Estimates, from a fitted model

compound | ML-estimated band-gap energy [electronvolts]
Na2Te0.44H2W0.56O5: 3.92
Sr(HN)2 [P-3m1]: 2.86
Cd0.99Mg2.01Sb2: 0.47
S0.9Se0.1: 2.42
P0.03V0.97OCl: 2.04
CdH8C2O2I2N4: 3.90
Zr1.86CuS3.85O0.15: 1.20
Sr6Al4In13.95Bi0.05O33: 3.57
Ba2SrZr3O9: 5.03
AuHO2: 2.11
Ba3In0.85Sb0.15S4Cl: 3.26
Mn0.44Fe0.56Al2O4: 3.66
As2Er2K2Se9: 1.63
Ce0.39Er0.61VO4: 2.61
Sr2CdO3: 3.43
potassium tetraselenotungstate (K2WSe4) [I-42m, No. 121]: 1.94